ML-r2SCAN+rVV10 gives amorphous In0.49W0.37Si0.14O2.125 (remark: a learned potential made the glass) an energy of formation from the elements of -2.16 eV per atom.